Estimates, from a fitted model

Table. ML-estimated Debye temperature [K].
BaFe4P12, 649
CaOsAs, 278
NdNi₉As₄ (I4/mcm, #140), 342
CrRh2Se4, 246
Zr0.79Y0.21O1.91, 558
Sc₃Fe₅O₁₂, 606
Sm₅Sn₇Pd₂, 229
MnIrSi, 353
GaO, 375
Ni2Ge, 339
YCu₂Bi₂S₂O₄ (I4/mmm, #139), 258
In₂SiSe, 237
Ti₅Si₂Al, 556
Yb₀.₃₇La₀.₆₃RhIn₅, 230
NbNi₂Pb, 173
Cr3Al, 585
Y(GaPd)2, 215
ZrInPt₂, 195
Cd13Sr, 201
Y₀.₀₄La₀.₉₆Cu₀.₉₇Sb₂, 232
ZrCoP, 529
Y₂RuO₆, 420
Dy0.86Sm0.14Mn2Ge2, 346
HoCo₂O₂P, 425